Estimated by a model fitted to DFT

## bixbyite Sc2O3, Si_Sc-Mn_i pair
ML-HSE06 results
binding energy with pair and constituents neutral: 1.58 eV

## silicon, P on the Si sublattice with substitutional Pd on the Si site as its nearest neighbour
surrogate HSE06 results
binding energy associated with P_Si(+1) + Pd_Si(0) → P_Si–Pd_Si(+1): 0.54 eV

## bulk 2H-MoS2, Cu_Mo-Zn_Mo pair
ML-estimated HSE06 results
binding energy for all-neutral constituents: 0.89 eV

## Hf0.5Zr0.5O2 in hafnia's polar orthorhombic form, with Hf and Zr in alternate (001) planes, K occupying one Zr site immediately neighbouring the La_Hf substitutional defect
ML-HSE06 results
remark: shallow levels aren't counted
ε(-2/-4) referenced to the valence band edge: 1.94 eV

## bixbyite In2O3, Be on In's site next to a vacancy of O
estimated HSE06 results
E_B (neutral): 3.12 eV

## 2H-WS2 (P63/mmc), K_W-O_S complex
estimated HSE06 results
binding energy (positive if they attract) (K_W(-3) + O_S(0) → K_W–O_S(-3)): 1.06 eV

## SiC (F-43m), Y migration by the vacancy mechanism, 3C, on Si's site, paired with a vacancy of Si, charge +3
ML-estimated r2SCAN results
energy barrier for diffusion (excluding formation): 5.56 eV

## cassiterite (tin dioxide), interstitial vanadium adjacent to Zn at the Sn position
ML-predicted DFT-HSE06 results
association energy (energy cost of separating the pair) for neutral pair from neutral constituents: 5.89 eV